Calculated results with some random noise added

* polar orthorhombic HfO2, F substituting for O paired with Si substituting for Hf: approximate HSE06 complex binding energy for total charge +1 0.79 eV
* zinc-blende GaAs, complex of one Si atom in place of a host Ga atom and the S_As substitutional defect at nearest-neighbour separation: approximate HSE06 binding energy (positive if they attract) (S_As(+1) + Si_Ga(+1) + e⁻ → S_As–Si_Ga(+1)) -0.13 eV